# ML estimates (not first-principles results)

Calculations on the B-type pentoxide-type Ta2O5(100)/Zr(0001) interface with ML-r²SCAN+rVV10 (remark: this method failed a lab check) yield a work of separation of 2.95 J/m².